Properties predicted by machine learning for materials that may not exist (not first-principles results):

Compound & Symmetry & Case & Theory & Barrier height for migration [eV] \\
\hline
Nd2MoO6 & C2 & neodymium diffusion via vacancies, ion charge: 2, path: the easiest & ML-HSE06 on a learned potential's paths & 1.88 \\